crystal  symmetry  system  method  result
Ba4Ca3Mg8Ag3Au12  P6/mmm  (0001) surface  ML-RPBE  adsorption energy of N by RPBE 0.40 eV
orthorhombic Mo<sub>2</sub>CoRh(010) surface  Pmmm  -  an ML model of the study of adsorption in HSE06 (starting from r2SCAN's structures)  adsorption energy of H by HSE06 -0.87 eV
CaMn2P2  I4/mmm  (103) surface  ML-RPBE  adsorption energy of O by RPBE -0.41 eV
monoclinic Zn<sub>2</sub>Ni<sub>9</sub>O<sub>13</sub>(001) surface  C2/m  -  ML-BEEF-vdW, on RPBE's structures  adsorption energy of Cl by BEEF-vdW -0.14 eV
tetragonal Zr<sub>3</sub>Se(110) surface  P4<sub>2</sub>/n  -  an ML model of the study of adsorption in HSE06+D4 (starting from r2SCAN+rVV10's structures)  adsorption energy of CO by HSE06+D4 -2.84 eV
hexagonal YbPt<sub>4</sub>Fe(0001) surface  P6/mmm  -  ML-RPBE  adsorption energy of H by RPBE -0.53 eV
rhombohedral SrBi<sub>2</sub>Se<sub>4</sub>(0001) surface  R-3m  -  ML-RPBE  adsorption energy of Cl by RPBE 1.10 eV
tetragonal Ta<sub>2</sub>MnPt<sub>7</sub>(001) surface  I4/mmm  -  ML-RPBE  adsorption energy of H by RPBE -0.18 eV
NbNi4B2  Cmmm  (201) surface  ML-r²SCAN  adsorption energy of H by r2SCAN -0.79 eV
Y2CuTiO6  P21/c  (010) surface  ML-r²SCAN  adsorption energy of H by r2SCAN -1.05 eV
monoclinic Gd<sub>2</sub>O<sub>2</sub>(O<sub>2</sub>)  C2/m  (11-1) surface  ML-r²SCAN  adsorption energy of H by r2SCAN 0.17 eV
hexagonal Gd<sub>2</sub>V<sub>3</sub>Si(10-10) surface  P6<sub>3</sub>/mmc  -  ML-r²SCAN  adsorption energy of CH3 by r2SCAN -0.33 eV
Rb12NpO7  R-3  (0001) surface  ML-RPBE  adsorption energy of O by RPBE 0.14 eV
rhombohedral magnesium metastannate(01-12) surface  R-3  -  ML-RPBE  adsorption energy of OH by RPBE 1.02 eV
orthorhombic La<sub>3</sub>P<sub>2</sub>S(011) surface  Immm  -  ML-r²SCAN  adsorption energy of H by r2SCAN -0.20 eV
tetragonal BaSc<sub>3</sub>(114) surface  I4/mmm  -  ML-RPBE  adsorption energy of O by RPBE -3.31 eV
cubic Y<sub>3</sub>LiCl<sub>10</sub>(111) surface  Fm-3m  -  an ML model of the study of adsorption in HSE06+D4 (starting from r2SCAN's structures)  adsorption energy of O by HSE06+D4 2.31 eV
tetragonal EuTa<sub>3</sub>(001) surface  P4/nmm  -  an ML model of the study of adsorption in HSE06+D4 (starting from r2SCAN's structures)  adsorption energy of F by HSE06+D4 -2.37 eV
hexagonal Zr<sub>16</sub>Ga<sub>4</sub>SeS<sub>7</sub>(11-21) surface  P-62m  -  ML-RPBE  adsorption energy of O by RPBE -2.94 eV
rhombohedral Rb<sub>2</sub>Na<sub>2</sub>Sr<sub>2</sub>H<sub>19</sub>Ir<sub>3</sub>(10-11) surface  R3m  -  an ML model of the study of adsorption in HSE06 (starting from r2SCAN's structures)  adsorption energy of H by HSE06 0.28 eV
hexagonal NaHf<sub>3</sub>N<sub>4</sub>(10-11) surface  P6<sub>3</sub>/mmc  -  ML-RPBE  adsorption energy of H by RPBE -0.77 eV
tetragonal Ca<sub>2</sub>IrIn(101) surface  P4/mmm  -  ML-r²SCAN  adsorption energy of CH3 by r2SCAN 0.22 eV
BiVO3  R3c  (11-20) surface  ML-RPBE  adsorption energy of NH2 by RPBE -0.21 eV
orthorhombic holmium chromite(121) surface  Pnma  -  ML-RPBE  adsorption energy of OH by RPBE -0.55 eV